Estimated by a model fitted to DFT

{"formula": "Pm-3m PaIr3(100) on Im-3m Na(110)", "xc": "surrogate r2SCAN+rVV10", "W_sep [J m-2]": 1.9}